# Learned estimates of DFT results (not calculations)

Q: What does ML-HSE06 + SOC give for the InGaSb (In fraction 0.25)/InGaAs (In fraction 0.9375) heterojunction, coherently strained to (001)-oriented InAs (remark: this method failed a lab check)?
A: The hole barrier from the first layer into the second is 0.69 eV.

Task: estimate the ML-r2SCAN+rVV10 result for non-crystalline Mg21.2K15Ba7.8Si7.8O40.5N7.7 (remark: a learned potential made the glass).
Answer: density 3.43 g/cm³

Q: What does ML-r2SCAN give for BaRhIrGe2 (space group I-4m2)?
A: The bulk modulus is 74 GPa.

Q: What does ML-r2SCAN give for La6HgGe2S14 (space group C2/c)?
A: The mean lattice thermal conductivity with one isotope of each element at 300 K by the Boltzmann equation in r2SCAN is 1.26 W/(m K).

Q: What does ML-r2SCAN give for a PaIrAl5(112) slab (space group P4/mmm)?
A: The work function is 4.16 eV.

Task: estimate the ML-r2SCAN result for amorphous Ga53B40As7 oxide (remark: a learned potential made the glass).
Answer: static dielectric constant 7.8

Task: estimate the ML model of the study of a defect (r2SCAN, against HSE06's band edges) result for the fluorine interstitial in wurtz-stannite Ag2CdSiS4 (remark: further charges may be stable).
Answer: defect's formation energy in mid-gap, under the growth that favours it 1.00 eV

Task: estimate the ML-r2SCAN+rVV10 result for Cs4Rb3CeBi2Pb4Se12 (space group C2/m).
Answer: hole mass 13.7 m_e

Task: estimate the ML-r2SCAN result for MgAgIn2 (space group P4/mmm).
Answer: plasma frequency 8.66 eV

Task: estimate the ML-r2SCAN result for SrY2P2 (space group P-3m1).
Answer: shear modulus 24.6 GPa

Task: estimate the ML-r2SCAN with HSE06 band edges result for V on S's site in K2VAg2W2Se4S2 (space group P1) (remark: further charges may be stable).
Answer: transition level above valence band (+1/0) 0.38 eV

Task: estimate the ML-HSE06 result for a RbBaYSe3(11-1) slab (space group C2/m) (from the bulk band edges).
Answer: ionization potential 4.79 eV

Q: What does ML-r2SCAN give for MgV4O10 (space group P2_1/m) (absolute temperature 300 K)?
A: The isotopically pure lattice thermal conductivity is 5.2 W/(m K).

Task: estimate the ML-HSE06 + SOC result for the InAlAs (In fraction 0.6875)/MgS0.25Se0.4375Te0.3125 heterojunction, coherently strained to (001)-oriented InP (remark: this method failed a lab check).
Answer: hole barrier from the first layer into the second 0.95 eV

Task: estimate the ML-r2SCAN result for NbV8Al2 (space group C2/m).
Answer: shear modulus 64 GPa

Task: estimate the ML-r2SCAN result for the (331) surface of Mn2WTi (space group Fm-3m).
Answer: work function 4.19 eV